Output of a DFT surrogate for possibly hypothetical materials:

Crystal & Symmetry & Theory & Cohesive energy [eV/atom] \\
\hline
Sr$_{6}$Sn$_{2}$Au$_{11}$Se$_{3}$ & F$\bar{4}$3m, #216 & ML-r2SCAN+rVV10 & 3.97 \\